## Sr₂TaMoO₆ [P2₁/c]
ML-r²SCAN+U, with HSE06's ε∞ results
static dielectric constant κ: 20

## Ti₉Bi₃Mo₅As₄ [P4/mmm]
ML-DFT-r2SCAN results
compression modulus: 77 GPa

## bismuth vanadium tetraoxide [I4₁/a], Ti-on-vanadium substitution, in the growth regime where the defect forms most readily
ML-r²SCAN with HSE06 band edges results
remark: further charges may be stable
midgap formation energy: 0.5 eV

## Co₂MgWO₆ [Pnma], temperature: 300
ML-DFT-r2SCAN results
Tr(κL)/3 of the isotopically pure material at 300 K (BTE, r2SCAN functional): 3 W/m·K

## KPb2P5O15 [Pc]
ML-DFT-r2SCAN results
heat of formation: -2.3 eV/atom

## BaCa2Fe4B8Se7O14 [P1], (211) surface
ML-DFT-r2SCAN results
ionization energy: 5.3 eV

## LaGaO₃–BiGaO₃ heterointerface, coherently strained to (001)-oriented LaGaO₃
an ML model of a dielectric-dependent hybrid + spin-orbit coupling results
remark: this method failed a lab check
hole barrier from LaGaO₃ into BiGaO₃: -1.1 eV

## Mn₂FeSb [Imm2]
ML-DFT-r2SCAN results
remark: without LO-TO splitting
highest optical phonon frequency at Γ: 245 cm-1

## Ta(110)/monolayer GaSe contact
ML-r²SCAN+rVV10 results
ideal work of separation (unrelaxed): 4.2 J/m2

## Ba₂NbO₄Cl [Pbcm]
ML-DFT-r2SCAN results
ε_elec from r2SCAN: 3.3

## FrLuSe₂ [R-3m]
ML-r²SCAN+rVV10 results
estimated energy gap: 2.1 eV

## NiScSnO6 [P42nm]
ML-r²SCAN+U results
estimated energy gap: 0.3 eV

## Pb₃(SO₃)₂I₂ [C2/c]
ML-DFT-r2SCAN results
conduction-band effective mass: 0.6 m₀

## CsScMnO3 [Cmcm]
ML-r²SCAN+U results
effective mass of a hole (m*h): 7 m₀

## Ag/GaN(000-1) interface
ML-DFT-r2SCAN results
interfacial energy γ: 1.7 J/m2

## ZnInTiF₆ [C2/c]
ML-DFT-HSE06 results
estimated energy gap: 3.3 eV

## Ti₀.₅₃Si₀.₂₆Hf₀.₁₂Ta₀.₀₉O₂.₀₄ glass
ML-r²SCAN with HSE06's shift results
remark: a learned potential made the glass; this method failed a lab check
estimated optical band gap Eg from the Tauc plot: 4.3 eV

## BaNb₃VO₆ [Pmmm], Ba–Nb exchange defect, charge: 0
ML-DFT-r2SCAN results
E_f (close antisite pair): 7.8 eV

## trinickel nitride [P6₃22], (11-21) surface plane
ML-DFT-r2SCAN results
WF: 5.1 eV

## amorphous Nb29Se65S6
ML-r²SCAN+rVV10 results
remark: a learned potential made the glass
modulus of elasticity in tension: 31 GPa

## GeNi(CN)4 [Cmcm]
ML-r²SCAN+rVV10 and HSE06 results
static dielectric constant κ: 4.1

## amorphous P48La32Ti12Si8 oxide
ML-r²SCAN+rVV10 results
remark: a learned potential made the glass
mass density ρm: 4.1 g/cm^3

## Te₀.₄₉Al₀.₂₁Se₀.₁₈Ga₀.₁₂ glass
an ML model of a learned potential results
ρ_mass: 4.7 g/cm^3

## Ru(0001) on RuO2(110) (rutile structure)
ML-r²SCAN+rVV10 results
remark: this method failed a lab check
interfacial cleavage energy: 2.6 J/m2

## tetragonal AuBr(001)/rhombohedral Sb₂Te₃(0001) stack
ML-r²SCAN+rVV10 results
remark: this method failed a lab check
work of separation (WoS): 0.2 J/m2

## cubic Ti₃InN(100)/monoclinic HgCdO₂(11-1) stack
ML-r²SCAN+rVV10 results
remark: this method failed a lab check
work of separation (WoS): 3.9 J/m2

## cubic NbRh₃(110)/orthorhombic BaB₂Se₆(001) contact
ML-r²SCAN+rVV10 with HSE06 band edges results
remark: this method failed a lab check
Schottky barrier Φn: 1.4 eV

## SnHfNb [P4/nmm]
ML-DFT-r2SCAN results
estimated energy gap: 0.0 eV

## GaAs0.25Sb0.75/In0.9375Ga0.0625P0.3125Sb0.6875 on InP(001)
ML-HSE06 + spin-orbit coupling results
remark: this method failed a lab check
hole barrier from GaAs₀.₂₅Sb₀.₇₅ into In₀.₉₃₇₅Ga₀.₀₆₂₅P₀.₃₁₂₅Sb₀.₆₈₇₅: -0.2 eV

## Ca(OH)F [Pnma], (201) surface plane, from the bulk band edges
ML-DFT-r2SCAN results
ionization energy: 6.3 eV

## LaGaC6 [P6/mmm]
ML-r²SCAN, quasi-harmonic to first order results
αV/3 at 300 K (r2SCAN): 10 ×10⁻⁶ K⁻¹

## monolayer MoSSe (Se side down) on graphite
ML-r²SCAN+rVV10 with HSE06 band edges results
remark: this method failed a lab check
Schottky barrier Φn: 0.9 eV